Rough figures, taken from calculations and perturbed at random

With approximate HSE06, we obtain for a nearest-neighbor Be_{i}–Mg_{Ga} pair in wurtzite gallium mononitride a binding energy for Mg_{Ga}⁻ + Be_{i}²⁺ → (Mg_{Ga}-Be_{i})⁺ (isolated defects minus complex) of 1.21 eV.

With approximate HSE06, we obtain for F on O's site next to Zr on Hf's site in HfO2 (space group Pca21) a binding energy for neutral defects (isolated defects minus complex) of 0.56 eV.

With approximate HSE06, we obtain for a nearest-neighbor Sc_{Si}–Mg_{Si} pair in 4H-carborundum a binding energy for Mg_{Si}⁰ + Sc_{Si}⁰ → (Mg_{Si}-Sc_{Si})⁰ (isolated defects minus complex) of 0.36 eV.

Calculations on a nearest-neighbor W_{Hf}–C_{O} pair in ordered Hf0.5Zr0.5O2 (space group No. 7) (chemically ordered alloy) with approximate HSE06 (remark: the host may rearrange around C_O–W_Hf(+8); C_O–W_Hf(+8) may not be converged; the host may rearrange around C_O(+6); C_O(+6) may not be converged) yield a binding energy for C_{O}⁶⁺ + W_{Hf}²⁺ → (C_{O}-W_{Hf})⁸⁺ (isolated defects minus complex) of -0.78 eV.

Calculations on a nearest-neighbor V_{W}–V_{W} pair in 2H-tungsten(IV) sulfide (space group No. 194) with approximate HSE06 (remark: v_W–v_W(-2) may not be converged) yield a binding energy for V_{W}⁻ + V_{W}⁻ → (V_{W}-V_{W})²⁻ (isolated defects minus complex) of 1.56 eV.

Calculations on a nearest-neighbor Cu_{i}–S_{O} pair in quartz (silicon(IV) oxide) (space group No. 154) with approximate HSE06 yield a binding energy for neutral defects (isolated defects minus complex) of 0.76 eV.

With approximate HSE06, we obtain for Sb on Si's site next to interstitial N in diamond cubic Si (space group Fd-3m) a binding energy for Fermi level at the valence band maximum (isolated defects minus complex) of -0.26 eV.

With approximate HSE06, we obtain for O on F's site next to O on F's site in CaF2 (space group Fm-3m) a binding energy for neutral defects (isolated defects minus complex) of 1.81 eV.

With approximate HSE06, we obtain for a nearest-neighbor H_{i}–Sn_{C} pair in carbon (C) (space group No. 227) a binding energy for Fermi level in the middle of the gap (isolated defects minus complex) of -0.54 eV.

With approximate HSE06, we obtain for Sn on Ga's site next to a vacancy of As in zinc-blende GaAs (space group F-43m) (remark: Sn_Ga–v_As can rearrange into a lower defect; v_As can rearrange into a lower defect) a binding energy for neutral defects (isolated defects minus complex) of 1.33 eV.

Calculations on a nearest-neighbor H_{i}–V_{O} pair in zirconium(IV) silicate (ZrSiO4) (space group No. 141) with approximate HSE06 yield a binding energy for V_{O}²⁻ + H_{i}⁻ → (V_{O}-H_{i})³⁻ (isolated defects minus complex) of 0.47 eV.

Calculations on C on N's site next to interstitial H in Si2N2O (space group Cmc21) with approximate HSE06 yield a binding energy for C_{N}⁻ + H_{i}⁺ → (C_{N}-H_{i})⁰ (isolated defects minus complex) of 2.98 eV.

Calculations on a nearest-neighbor N_{O}–F_{O} pair in bixbyite indium sesquioxide (space group No. 206) with approximate HSE06 yield a binding energy for F_{O}⁺ + N_{O}³⁺ → (F_{O}-N_{O})⁴⁺ (isolated defects minus complex) of -0.57 eV.

With approximate HSE06, we obtain for a nearest-neighbor V_{N}–C_{N} pair in h-boron nitride (remark: C_N–v_N(0) has rearranged away from the named sites) a binding energy for C_{N}⁻ + V_{N}⁺ → (C_{N}-V_{N})⁰ (isolated defects minus complex) of 1.78 eV.

With approximate HSE06, we obtain for a nearest-neighbor In_{Ga}–In_{Ga} pair in beta-gallia (space group No. 12) a binding energy for Fermi level at the conduction band minimum (isolated defects minus complex) of 0.19 eV.

With approximate HSE06, we obtain for a nearest-neighbor H_{i}–C_{O} pair in alpha-aluminium oxide (remark: the host may rearrange around C_O–H_i(-3)) a binding energy for C_{O}²⁻ + H_{i}⁻ → (C_{O}-H_{i})³⁻ (isolated defects minus complex) of -0.52 eV.

Calculations on a nearest-neighbor H_{i}–V_{O} pair in monoclinic zirconium oxide with approximate HSE06 yield a binding energy for V_{O}⁻ + H_{i}⁻ → (V_{O}-H_{i})²⁻ (isolated defects minus complex) of 0.71 eV.

With approximate HSE06, we obtain for a nearest-neighbor Si_{Hf}–Si_{Hf} pair in hafnium(IV) silicate (HfSiO4) (space group No. 141) (remark: the host may rearrange around Si_Hf(+2)) a binding energy for Si_{Hf}⁺ + Si_{Hf}²⁺ → (Si_{Hf}-Si_{Hf})³⁺ (isolated defects minus complex) of 1.39 eV.

Calculations on B on Ge's site next to interstitial Li in diamond-cubic Ge (space group Fd-3m) with approximate HSE06 yield a binding energy for Fermi level at the conduction band minimum (isolated defects minus complex) of 0.45 eV.

With approximate HSE06, we obtain for a nearest-neighbor C_{As}–Be_{Al} pair in zinc blende aluminium arsenide (remark: Be_Al–C_As(0) may not be converged) a binding energy for Fermi level at the valence band maximum (isolated defects minus complex) of -0.75 eV.

With approximate HSE06, we obtain for C on N's site next to a vacancy of Al in wurtzite AlN (space group P63mc) (remark: C_N–v_Al can rearrange into a lower defect; v_Al can rearrange into a lower defect) a binding energy for C_{N}⁻ + V_{Al}²⁻ → (C_{N}-V_{Al})³⁻ (isolated defects minus complex) of -0.23 eV.

Calculations on a nearest-neighbor Sr_{La}–Si_{La} pair in hexagonal lanthanum(III) oxide (space group No. 164) with approximate HSE06 yield a binding energy for Si_{La}⁻ + Sr_{La}⁻ → (Si_{La}-Sr_{La})²⁻ (isolated defects minus complex) of -0.06 eV.